a-Ge–As–Se (43 at.% Ge, 15 at.% As and 42 at.% Se) was studied in ML-r2SCAN with HSE06's shift (remark: a learned potential made the glass; this method failed a lab check), where its predicted optical gap E_opt from Tauc extrapolation equals 0.83 eV.

amorphous tantalum oxynitride (TaO0.576N1.283) was studied in ML-r2SCAN with HSE06's shift (remark: a learned potential made the glass; this method failed a lab check), where its predicted optical gap E_opt from Tauc extrapolation equals 3.00 eV.

amorphous Ge37Ga12Te51 was studied in ML-r2SCAN with HSE06's shift (remark: a learned potential made the glass; this method failed a lab check), where its predicted optical gap E_opt from Tauc extrapolation equals 0.50 eV.

Within ML-r2SCAN with HSE06's shift, a-Sb–Te–S (27 at.% Sb, 14 at.% Te and 59 at.% S) (remark: a learned potential made the glass; this method failed a lab check) is found to have a predicted optical gap E_opt from Tauc extrapolation of 1.26 eV.